Properties predicted by machine learning for real and hypothetical materials (not first-principles results):

InxAl1−xN (x = 0.1875)/Mg0.1875Cd0.0625Zn0.75O on AlN(0001) by ML-HSE06 + spin-orbit coupling (remark: this method failed a lab check) → valence band discontinuity ΔE_v (positive if higher in In0.1875Al0.8125N) -0.30 eV
Al0.625Ga0.375As0.25Sb0.75/Zn0.1875Mg0.8125S0.9375Te0.0625 on In0.3125Al0.25Ga0.4375As(110) by ML-HSE06 + spin-orbit coupling (remark: this method failed a lab check) → valence band discontinuity ΔE_v (positive if higher in Al0.625Ga0.375As0.25Sb0.75) 2.25 eV
AlxGa1−xSb (x = 0.9375)/AlxGa1−xSb (x = 0.5625) on InAs(001) by ML-HSE06 + spin-orbit coupling (remark: this method failed a lab check) → valence band discontinuity ΔE_v (positive if higher in Al0.9375Ga0.0625Sb) -0.17 eV
In0.6875Ga0.3125As/InAs on In0.1875Al0.8125As(001) by ML-HSE06 + spin-orbit coupling (remark: this method failed a lab check) → valence band discontinuity ΔE_v (positive if higher in In0.6875Ga0.3125As) -0.10 eV
InxGa1−xAs (x = 0.375)/In0.4375Ga0.5625As0.3125P0.6875 on GaAs(001) by ML-HSE06 + spin-orbit coupling (remark: this method failed a lab check) → valence band discontinuity ΔE_v (positive if higher in In0.375Ga0.625As) 0.41 eV
GaP1−xSbx (x = 0.625)/InxAl1−xAs (x = 0.1875) on GaSb(110) by ML-HSE06 + spin-orbit coupling (remark: this method failed a lab check) → valence band discontinuity ΔE_v (positive if higher in GaP0.375Sb0.625) 0.65 eV
In0.5Al0.1875Ga0.3125Sb/MgTe on CdTe(001) by ML-HSE06 + spin-orbit coupling (remark: this method failed a lab check) → valence band discontinuity ΔE_v (positive if higher in In0.5Al0.1875Ga0.3125Sb) 1.45 eV
Al0.5625Ga0.4375Sb/Al0.5Ga0.5As0.25Sb0.75 on In0.1875Al0.8125As(110) by ML-HSE06 + spin-orbit coupling (remark: this method failed a lab check) → valence band discontinuity ΔE_v (positive if higher in Al0.5625Ga0.4375Sb) 0.21 eV
GaAs/Al0.6875Ga0.3125As0.625Sb0.375 on InAs(001) by ML-HSE06 + spin-orbit coupling (remark: this method failed a lab check) → valence band discontinuity ΔE_v (positive if higher in GaAs) 0.20 eV
GaAs1−xPx (x = 0.5625)/Si0.65625Ge0.25Sn0.09375 on Ge0.875Sn0.125(001) by ML-HSE06 + spin-orbit coupling (remark: this method failed a lab check) → valence band discontinuity ΔE_v (positive if higher in GaAs0.4375P0.5625) -0.23 eV
Si0.03125Ge0.96875/Ge0.90625Sn0.09375 on InP(001) by ML-HSE06 + spin-orbit coupling (remark: this method failed a lab check) → valence band discontinuity ΔE_v (positive if higher in Si0.03125Ge0.96875) 0.00 eV
AlxGa1−xN (x = 0.3125)/MgxZn1−xO (x = 0.0625) on AlN(0001) by ML-HSE06 + spin-orbit coupling (remark: this method failed a lab check) → valence band discontinuity ΔE_v (positive if higher in Al0.3125Ga0.6875N) -0.35 eV
InxGa1−xSb (x = 0.5625)/InxAl1−xSb (x = 0.5625) on GaSb(001) by ML-HSE06 + spin-orbit coupling (remark: this method failed a lab check) → valence band discontinuity ΔE_v (positive if higher in In0.5625Ga0.4375Sb) 0.20 eV
Al0.125Ga0.875As0.5625Sb0.4375/ZnTe on GaSb(001) by ML-HSE06 + spin-orbit coupling (remark: this method failed a lab check) → valence band discontinuity ΔE_v (positive if higher in Al0.125Ga0.875As0.5625Sb0.4375) 0.53 eV
AlAs1−xPx (x = 0.125)/InxAl1−xAs (x = 0.5) on In0.25Al0.75As(001) by ML-HSE06 + spin-orbit coupling (remark: this method failed a lab check) → valence band discontinuity ΔE_v (positive if higher in AlAs0.875P0.125) -0.31 eV
In0.25Ga0.75As/GaP0.5625Sb0.4375 on GaAs(001) by ML-HSE06 + spin-orbit coupling (remark: this method failed a lab check) → valence band discontinuity ΔE_v (positive if higher in In0.25Ga0.75As) -0.22 eV